Estimates from a network trained on simulations for real and hypothetical materials

Within ML-LDA, the (10-14) facet of C1 N3 O4 Sc8 (space group R-3m) is found to have a work function of 2.25 eV.
The (100) facet of Al1 Ge1 (space group Pm-3m) was studied in ML-r2SCAN, where its surface energy equals 0.49 J/m².
Fe2 La1 Si1 (space group R-3m) was studied in ML-r2SCAN, where its plasma frequency equals 3.65 eV.
Within ML-r2SCAN, CsPt6Te2 (space group P21/m) is found to have a formation energy of -0.26 eV per atom.
Within ML-r²SCANh, Mo4 O19 Ra7 (space group C2/m) is found to have an electronic permittivity of 4.19.
Within ML-r2SCAN, the (101) surface of Hf5Ge4 (space group Pnma) is found to have a work function of 4.12 eV.
Cs2 Cu1 S4 V1 (space group Cmce) was studied in ML-r²SCAN+rVV10, where its hole mass equals 2.43 m_e.
Within ML-r2SCAN, Ag4 Ca1 Ga2 (space group P4_2/mnm) is found to have a shear modulus of 22.8 GPa.